formula & symmetry & system & theory & E_vac − E_VBM [eV] \\
\hline
Cu2InGaTe4 & I-42m & (001) surface, from the bulk band edges & ML-HSE06 & 4.88 \\
Zn3Sc2O6 & P-1 & (100) surface & ML-r2SCAN+U+rVV10 & 6.21 \\